formula, space group, system, functional, remark, result
P-3m1 CaI2(0001) on P63/mmc MoTe2(0001), -, -, ML-r²SCAN+rVV10, this method failed a lab check, work of separation W_sep 0.21 J/m^2
single-layer bismuth selenide/graphite interface, -, -, ML-r²SCAN+rVV10, -, work of adhesion W_adh for rigid separation 0.27 J/m^2
ordered Zn0.5Hg0.5GeP2, I-4, substitutional Fe on the Ge site, ML-r²SCAN+rVV10 with HSE06 band edges, further charges may be stable, acceptor ionization energy (0/1-) 0.36 eV
LiMgNiGe3, R3m, -, ML-HSE, -, predicted E_g 0.00 eV